Predictions of a model fitted to DFT for real and hypothetical materials (not calculations):

* K2AgRhF6 [Fm-3m]: ML-r²SCAN effective mass of holes 5.7 mₑ
* Cd2H4Br6O [Pnn2]: ML-r2SCAN+rVV10 effective mass of holes 3.09 mₑ
* CaPb2S3 [Immm], H_i: an ML model of the study of a defect (r2SCAN+rVV10, against HSE06's band edges) (remark: further charges may be stable) defect formation energy E_f (EF at midgap, most favorable chemical potentials) 1.63 eV
* NaHf3N4 [R-3m]: ML-LDA modulus of elasticity in shear 115 GPa
* SrScGa2 [Cmcm], Ga–Sc exchange defect, charge: 0: ML-r²SCAN formation energy of a close antisite pair 1.92 eV
* ScB12 (110) [Fm-3m]/SrPo (100) [Fm-3m] interface: ML-r2SCAN+rVV10 with HSE06 band edges (remark: this method failed a lab check) n-type Schottky barrier height 0.96 eV
* amorphous 60.1ZrO2·15.6La2O3·24.3TiO2: ML-r²SCAN (remark: a learned potential made the glass) static relative permittivity 24.5
* a-Al0.65Si0.35O0.442N0.822: ML-r²SCAN (remark: a learned potential made the glass) static relative permittivity 9.3
* LaBiZnO4 [Pca21]: ML-r2SCAN+rVV10 estimated energy band gap 2.08 eV
* Sr4NiMn3O8 [C2/m]: ML-r2SCAN+U formation energy -2.40 eV/atom
* ordered K0.2Na0.8F [C2/m]: ML-r²SCAN estimated energy band gap 7.13 eV
* MoO2 (100)–Sn (100) interface: ML-r2SCAN+rVV10 (remark: this method failed a lab check) work of separation (WoS) 0.85 J m⁻²
* HfIr2Ge2 [I4mm]: ML-r²SCAN (remark: without LO-TO splitting) top zone-centre optical mode 283 cm-1
* Sc8As7N [F-43m]: ML-HSE06 estimated energy band gap 0.00 eV
* GeSe monolayer contacted by CoSi2 (111): ML-r2SCAN+rVV10 with HSE06 band edges (remark: this method failed a lab check) n-type Schottky barrier height 1.16 eV
* ordered GeSiI0.5Br0.5 [P3m1]: ML-HSE06 estimated energy band gap 1.14 eV
* NbRh/CdZnTe2 (110) Schottky junction: ML-r2SCAN with HSE06 band edges (remark: this method failed a lab check) n-type Schottky barrier height 0.49 eV
* GeRuS4 [P2/c]: ML-r²SCAN estimated energy band gap 0.47 eV
* Sc4Ni3Si [Pmm2]: ML-r²SCAN room-temperature resistivity 48 micro-ohm cm
* SrFe2Ge2 [C2/m]: ML-r²SCAN plasma energy ħω_p 1.65 eV
* R-3m GeSb2Te4(0001) on P42/mnm SnO2(110): ML-r2SCAN+rVV10 with HSE06 band edges Ev(GeSb2Te4) - Ev(SnO2) 3.32 eV
* ordered Hg0.5Zn0.5O [R-3m]: ML-r²SCAN r2SCAN-calculated ε_inf 5.90
* HgS2O7 [P21/c], (100) surface plane, from the bulk band edges: ML-HSE06 IP 9.59 eV
* Sr7GeAs6 [Ibam]: ML-r2SCAN+rVV10 effective mass of holes 0.78 mₑ